According to ML-r2SCAN meta-GGA, Ca2LaGeAs in P21/m has a hole mass of 0.6 m_e.

According to ML-r2SCAN meta-GGA, Cu2ZnZrS4 in I-42m has a hole mass of 1.9 m_e.

At the ML-r2SCAN meta-GGA level, SrCuMg30O32 in R-3m shows a hole mass of 24 m_e.

According to ML-r²SCAN+rVV10, C6H5FN2O2 in P21/c has a hole mass of 7 m_e.

At the ML-r2SCAN meta-GGA level, Li7ZnReN5 in P-1 shows a hole mass of 3 m_e.

At the ML-r2SCAN meta-GGA level, SrCa3Sn2 in Pmc21 shows a hole mass of 0.5 m_e.

At the ML-r²SCAN+rVV10 level, TlBaSBr in R-3m shows a hole mass of 1.9 m_e.

At the ML-r2SCAN meta-GGA level, AgGd11O17 in Pna21 shows a hole mass of 9 m_e.